Calculated results with some random noise added

HfO2 (Pca21), nearest-neighbour pair of Ti occupying one Hf site and one H atom in an interstitial position; approximate HSE06; ε(+1/0) − E_V: 3.86 eV